Estimates for ideal, clean interfaces

| formula | functional | remark | work of separation [J/m²] |
|---|---|---|---|
| hcp osmium(0001)/monoclinic Nb$_2$Se(001) junction | ML-r²SCAN+rVV10 | - | 2.5 |
| Fd-3m LaMg2(100) on Pm-3m HoHg(111) | ML-r²SCAN+rVV10 | - | 2.1 |
| F-43m InSb(110) on P-4m2 HgCdTe2(112) [zincblende (110)] | ML-r²SCAN+rVV10 | - | 0.9 |
| cubic Co$_2$MnSi(111)/cubic zirconium dodecaboride (111) junction | ML-r²SCAN+rVV10 | - | 4.9 |
| tetragonal Ir$_3$Si(001)/hexagonal holmium(10$\bar{1}$0) junction | ML-r²SCAN+rVV10 | - | 4.8 |
| P63mc ZnS(0001)A [4H polytype] on R-3 SbI3(0001) | ML-r²SCAN+rVV10 | - | 0.5 |
| α-Ta(110)/CsCl-type NdHg(111) junction | ML-r²SCAN+rVV10 | - | 2.8 |
| cubic lanthanum dihydride (110)/orthorhombic ruthenium diantimonide (010) junction | ML-r²SCAN+rVV10 | this method failed a lab check: work of separation | 1.4 |
| cubic strontium titanate (110)/perovskite calcium stannate (001) junction | ML-r²SCAN+rVV10 | - | 2.9 |
| tetragonal trinickel phosphide (101)/rhombohedral Bi$_4$Se$_3$(0001) junction | ML-r²SCAN+rVV10 | - | 1.2 |
| hexagonal yttrium diboride (10$\bar{1}$0)/hexagonal thulium(10$\bar{1}$0) junction | ML-r²SCAN+rVV10 | - | 4.1 |
| cubic SrTl(111)/cubic calcium(111) junction | ML-r²SCAN+rVV10 | - | 1.3 |
| tetragonal tin(100)/orthorhombic scandium monogermanide (010) junction | ML-r²SCAN+rVV10 | - | 1.5 |
| rock-salt gadolinium antimonide (100)/CsCl-type TmTl(111) junction | ML-r²SCAN+rVV10 | - | 1.6 |
| In(101) on BN(0001) (layered boron nitride structure) | ML-r²SCAN+rVV10 | this method failed its lab check | 0.3 |
| hexagonal rhenium(0001)/antifluorite dirhodium phosphide (111) junction | ML-r²SCAN+rVV10 | - | 3.6 |
| hexagonal cobalt(0001)/orthorhombic YGe$_3$(001) junction | ML-r²SCAN+rVV10 | - | 2.9 |
| cubic lanthanum(110)/tetragonal SrGa$_4$(112) junction | ML-r²SCAN+rVV10 | - | 1.9 |
| fcc platinum(110)/L21 Co$_2$FeAl(110) junction | ML-r²SCAN+rVV10 | - | 4.8 |
| tetragonal Zr$_9$S$_2$(001)/anti-Ruddlesden-Popper Ca$_4$P$_2$O(001) junction | ML-r²SCAN+rVV10 | this method failed a lab check: work of separation | 1.8 |
| tetragonal pentaniobium trisilicide (110)/hexagonal nickel arsenide (10$\bar{1}$0) junction | ML-r²SCAN+rVV10 | - | 3.2 |
| orthorhombic titanium monosilicide (001)/tetragonal HgCdTe$_2$(100) [zincblende (110)] junction | ML-r²SCAN+rVV10 | this method failed a lab check: work of separation | 1.3 |
| titanium disilicide (001) (Fddd)/hexagonal BaAgSb(11$\bar{2}$0) junction | ML-r²SCAN+rVV10 | this method failed a lab check: work of separation | 1.4 |
| Pnma Cr3C2(101) on F-43m TiCoSb(110) | ML-r²SCAN+rVV10 | this method failed a lab check: work of separation | 3.3 |